Surrogate-model predictions for possibly hypothetical materials

According to ML-r2SCAN+rVV10, KNaB3C2N (P2_1/c, No. 14) has an enthalpy of formation of -0.51 eV/atom.

At the ML-r2SCAN level, CrPd4Pt3 (Immm, No. 71) shows an enthalpy of formation of -0.14 eV/atom.

At the ML-r2SCAN+rVV10 level, La5As4P (I4/mmm) shows an enthalpy of formation of -1.82 eV/atom.

At the ML-r2SCAN level, BaZr3TcN (R-3c, No. 167) shows an enthalpy of formation of -0.61 eV/atom.